Output of a DFT surrogate for materials that may not exist (not first-principles results)

Al4Ir5Pt5 (C2/c) was studied in ML-DFT-r2SCAN, where its volume-normalized absorption cross section of a small nanosphere in water (400–700 nm) equals 11.8 μm²/μm³.

C6H4HgN4Au2 (C2/c) was studied in ML-r2SCAN+rVV10, where its elastic stiffness constant C66 equals 6.5 GPa.

Within ML-r2SCAN + spin-orbit coupling, RbSbP2S7 (P63mc) is found to have a r2SCAN gap with SOC of 2.04 eV.

Cu63SnMo7Ir7 (Immm) was studied in ML-DFT-r2SCAN, where its Debye velocity equals 2.74 km/s.